# Values estimated by a neural network for real and hypothetical materials

ZnSn₄Ge₆Te₈Pd₂ in #99, (001) surface plane by ML-r2SCAN => surface energy σ 0.23 J/m2
VIrSi (vanadium iridium silicide) in #216, (111) surface plane by ML-r2SCAN+rVV10 => surface energy σ 2.66 J/m2
CaY₃Al₆Th₂O₁₈ in #150, (101̄0) surface plane by ML-r2SCAN+U => surface energy σ 1.43 J/m2
Ce₂Co₂Ge₂C in #12, (100) surface plane by ML-r2SCAN => surface energy σ 1.47 J/m2
ZrPtAg in Cmcm, (130) surface by ML-r2SCAN => surface energy σ 1.52 J/m2
SiTi₄N₃ in #194, (101̄1) surface plane by ML-PBEsol => surface energy σ 2.08 J/m2
KSrMo₂O₆ (potassium strontium molybdenum oxide) in #123, (110) surface plane by ML-r2SCAN+rVV10 => surface energy σ 1.52 J/m2
intermetallic Y₂Zn₃Al in #166, (022̄1) surface plane by ML-r2SCAN => surface energy σ 1.31 J/m2
MgPdSn in R-3m, (11-20) surface by ML-r2SCAN => surface energy σ 0.91 J/m2
YHo₂TeC₂ in #194, (101̄0) surface plane by ML-r2SCAN => surface energy σ 0.90 J/m2
intermetallic Ir₄Zn₃Sc in #229, (310) surface plane by ML-r2SCAN => surface energy σ 2.26 J/m2
Bi₂Sb₂Te₃S₃ in #160, (011̄5) surface plane by ML-r2SCAN+rVV10 => surface energy σ 0.42 J/m2